Estimated by a model fitted to DFT

ML-r²SCAN+rVV10 gives CoGa3(001) [P42/mnm] covered by TaN(10-10) [P-6m2] an interface separation energy of 2 J/m2.
ML-r²SCAN+rVV10 predicts that P6/mmm TaB2(0001) on R-3m Ti5Al2C3(0001) has an interface separation energy of 7.33 J/m2.
ML-r²SCAN+rVV10 gives Pm-3m TbMg(110) on R-3m NaInS2(10-14) (remark: this method failed a lab check: work of separation) an interface separation energy of 1.63 J/m2.
ML-r²SCAN+rVV10 gives the BeAl2O4(101)–Zr(0001) interface (remark: this method failed a lab check: a work of adhesion's change between two substrates) a work of interfacial separation per unit area of 2.27 J/m2.
ML-r²SCAN+rVV10 predicts that the C-ended W2C(110)–Mg(0001) interface (remark: this method has passed no lab check, and failed one on pairs that react) has a work of interfacial separation per unit area of 2.38 J/m2.
ML-r²SCAN+rVV10 predicts that Sc5Ge3(10-11) [P63/mcm] covered by La(0001) [P63/mmc] has an interface separation energy of 2.12 J/m2.
ML-r²SCAN+rVV10 predicts that the Na2O(110)–Pt(111) interface (remark: this method failed a lab check: a work of adhesion's change between two substrates) has a work of interfacial separation per unit area of 1.3 J/m2.
ML-r²SCAN+rVV10 predicts that P63/mmc V2AlC(0001) on P4/mbm Hf3Ge2(100) has an interface separation energy of 3.8 J/m2.